Machine-learning estimates, not calculations

Crystal & Functional & Remark & Result \\
\hline
palladium diselenide (001)/zinc telluride (110) interface & surrogate r²SCAN+rVV10 & - & work of separation per unit area 0.25 J m⁻² \\
HfMo2(110)/Sr3SnO(100) interface & surrogate r²SCAN+rVV10 & - & work of separation per unit area 2.14 J m⁻² \\
Pm-3m ScPd3(111) on P63/mmc Ru(0001) & surrogate r²SCAN+rVV10 & - & work of separation per unit area 3.99 J m⁻² \\
tantalum carbide (100)/sodium lutetium sulfide (10-14) interface & surrogate r²SCAN+rVV10 & this method failed a lab check: work of separation & work of separation per unit area 0.71 J m⁻² \\
Ta2GaC(0001)/TiRe(100) interface & surrogate r²SCAN+rVV10 & - & work of separation per unit area 5.86 J m⁻² \\
lithium bromide (110)/rubidium iodide (100) interface & surrogate r²SCAN+rVV10 & - & work of separation per unit area 0.21 J m⁻² \\
Cu3Au(111) coating on C-ended tungsten carbide (0001) & surrogate r²SCAN+rVV10 & this method has passed no lab check, and failed one on pairs that react & interface separation energy 3.79 J m⁻² \\
Im-3m Li(111) on Pnma SrCaGe(001) & surrogate r²SCAN+rVV10 & this method failed a lab check: work of separation & work of separation per unit area 1 J m⁻² \\
Fm-3m TiC(100) on P6/mmm LaZn5(11-21) & surrogate r²SCAN+rVV10 & - & work of separation per unit area 2.2 J m⁻² \\
molybdenum phosphide (0001)/SRO(100) interface & surrogate r²SCAN+rVV10 & - & work of separation per unit area 3.15 J m⁻² \\
hafnium nitride (100)/mercuric fluoride (100) interface & surrogate r²SCAN+rVV10 & this method failed a lab check: work of separation & work of separation per unit area 4.07 J m⁻² \\
P63/m Ti3Se4(10-10) on P6/mmm HfB2(10-11) & surrogate r²SCAN+rVV10 & - & work of separation per unit area 1.79 J m⁻² \\